All values below are estimates from a machine-learned model of what the named method would give, not calculations or measurements. Some random noise has been added.

Modelling MoN(10-11) coated with W(110), with F impurities at 1.3e15 cm⁻² at the boundary (remark: this method has passed no lab check, and failed one on pairs that react) with ML-estimated r2SCAN+rVV10, one finds that the film-substrate work of separation (including relaxation, with the impurity remaining on the surface where it is more stable) is 1.6 J m-2.
Result for Bi(0001) bonded to LaScO3(010) with O at a dose of 1.3e15 cm^-2 in between (remark: this method failed a lab check: a work of adhesion's change between two substrates), ML-estimated r2SCAN+rVV10 level, relaxed work of separation: about 1.51 J m-2.
Q: What is the ML-estimated r2SCAN+rVV10 work of separation for an interface holding F at 6.5 atoms per nm² between Au(111) and WO3(001) (remark: this method failed a lab check: a work of adhesion's change between two substrates)? A: 0.77 J m-2.
Entry for Sn(100) deposited over 6.3 atoms/nm² of S on ε-TaN-type TaN(10-11) (remark: this method has passed no lab check, and failed one on pairs that react): ML-estimated r2SCAN+rVV10 relaxed work of separation (impurity left on the energetically preferred surface) = 0.7 J m-2.
ML-estimated r2SCAN+rVV10 puts the relaxed work of separation (impurity left on the energetically preferred surface) for an interface holding Al at an areal density of 10.3 nm^-2 between Mg(0001) and MgO(001) (remark: this method failed a lab check: a work of adhesion's change between two substrates) at 0.6 J m-2.
Evaluating the relaxed separation work (lower of the values for leaving the impurity on the film or on the substrate) for the Na(110)/B-terminated MoB2(0001) boundary decorated with Mn at an areal density of 1.4 nm^-2 (remark: not checked against measurements) with ML-estimated r2SCAN gives about 1.60 J m-2.
Density functional theory with ML-estimated r2SCAN puts the relaxed work of separation (impurity left on the energetically preferred surface) for Cu3Au(111) on Ni2Si(101) with 4.2e14 B atoms per square centimetre trapped beneath the film (remark: not checked against measurements) at about 2.5 J m-2.
If you need the film-substrate work of separation (including relaxation, with the impurity remaining on the surface where it is more stable) for W(110) in contact with N-terminated ε-TaN-type TaN(11-21) across an interface containing F at an areal density of 13.6 nm^-2 (remark: not checked against measurements), ML-estimated r2SCAN gives 0.1 J m-2.
According to ML-estimated r2SCAN+rVV10, the interfacial work of separation (both surfaces relaxed, impurity retained by the one that binds it more strongly) for La(111)/B-terminated ZrB2(0001) with Zr impurities at 1.0e15 cm⁻² between film and substrate (remark: this method has passed no lab check, and failed one on pairs that react) equals 3.4 J m-2.
The relaxed work of adhesion that ML-estimated r2SCAN assigns to the Cr(110)/Ta2C(0001) interface with P at a coverage of 0.19 ML (remark: not checked against measurements) is about 4.2 J m-2.
Note that the ML-estimated r2SCAN+rVV10 work of separation (relaxed, with the impurity staying on whichever surface gives the lower energy) for NiAl(110) on BeAl2O4(100) with a sheet density of 1.0e15 Cr atoms per cm² where the two meet (remark: this method failed a lab check: a work of adhesion's change between two substrates) is 2.48 J m-2.
Modelling Pb(111) on La2SiO5(100) with H impurities at 6.7e14 cm⁻² where the two meet (remark: not checked against measurements) with ML-estimated r2SCAN, one finds that the relaxed work of separation is 0.1 J m-2.
We report the ML-estimated r2SCAN+rVV10 relaxed work of separation (impurity left on the energetically preferred surface) for Co(0001)/Ti-terminated PbTiO3(100) with a sheet density of 6.1e14 Cr atoms per cm² between film and substrate (remark: this method failed a lab check: a work of adhesion's change between two substrates) as 1.82 J m-2.
For the Cu(111)/rutile-type TiO2(110) boundary decorated with 5.2 C atoms per square nanometre (remark: not checked against measurements), the impurity-modified work of separation expected from ML-estimated r2SCAN is about 1.0 J m-2.
For reference, the ML-estimated r2SCAN relaxed interfacial work of separation for Na(110)/TiO2-terminated SrTiO3(001) with 1.78 ML of Mg between film and substrate (remark: not checked against measurements) is 0.49 J m-2.
The table lists the ML-estimated r2SCAN+rVV10 interfacial work of separation (both surfaces relaxed, impurity retained by the one that binds it more strongly) for Pd(001) on rutile-type TiO2(110) with 9.1 atoms/nm² of S between them (remark: this method failed a lab check: a work of adhesion's change between two substrates) as 0.5 J m-2.
Evaluating the work of adhesion (energy per area to part the interface into relaxed surfaces, leaving the impurity where the energy is lower) for the Sb(0001)-on-TaN-terminated Ta2N(-12-11) interface carrying 2.9 P atoms per square nanometre (remark: not checked against measurements) with ML-estimated r2SCAN gives 1.0 J m-2.
